Estimates from a network trained on simulations for real and hypothetical materials (not calculations)

Crystal & Space group & Method & Remark & Estimated volume deformation potential of the minimum direct band gap [eV] \\
\hline
Ga3GeTe4 & Pm & ML-r2SCAN+rVV10 & - & 1.42 \\
Ca2LaSbO6 & Pc & ML-r²SCAN & - & -7.74 \\
Zn2Sn2As3P & P-1 & ML-r2SCAN+rVV10 & - & -4.99 \\
KB₃N₂H₁₂ & #63 & ML-r²SCAN & - & 0.09 \\
Hg₃O₄F₂ & #7 & ML-r2SCAN+U & - & 0.95 \\
Sc₂Sn₂O₇ & #227 & ML-r²SCAN & - & -4.46 \\
RbC₄N₃ & #2 & ML-r²SCAN & - & 0.23 \\
MnGa₂Se₂S₂ & #5 & ML-r²SCAN & - & -1.31 \\
HoGaO3 & Pnma & ML-r²SCAN & 4f levels left out & -11.09 \\
GeS₂ & #12 & ML-r2SCAN+rVV10 & - & 0.40 \\
BaYCuRuO₆ & #200 & ML-r²SCAN & - & 0.63 \\
HfTi₂Te₃O₃ & #217 & ML-r²SCAN & - & 0.07 \\
ZnV₂O₂F₈ & #2 & ML-r²SCAN & - & 0.57 \\
Na₂MgW₂O₈ & #64 & ML-r2SCAN+U & - & -0.16 \\
K₂NaVI₆ & #166 & ML-r2SCAN+U & - & 0.90 \\
BaMgO2 & P3121 & ML-r²SCAN & - & -4.54 \\
BaAgTeCl & #129 & ML-r2SCAN+rVV10 & - & 0.29 \\
Cu₂SnF₈ & #12 & ML-r²SCAN & - & 1.35 \\
LaHo₃Se₆ & #11 & ML-r²SCAN & 4f levels left out & 2.82 \\
SrCuZnF₆ & #5 & ML-r²SCAN & - & 1.27 \\
NH₄K₅Zn₄Zr₅S₁₇ & #119 & ML-r2SCAN+rVV10 & - & 1.49 \\
C₈H₈B₂F₄ & #14 & ML-r2SCAN+rVV10 & - & 0.66 \\
LiTl₂PaSe₄ & #1 & ML-r2SCAN+rVV10 & - & 1.73 \\
CsRb₃Nd₄P₁₆O₄₈ & #7 & ML-r²SCAN & 4f levels left out & -2.88 \\